## Pd(111) on B-ended ZrB2(0001) (aluminium diboride structure)
ML-r2SCAN+rVV10 results
remark: this method failed a lab check
interface separation energy: 4.74 J/m²

## Fe (110)–VC (001) interface
ML-r2SCAN+rVV10 results
remark: this method failed a lab check
interface separation energy: 3.55 J/m²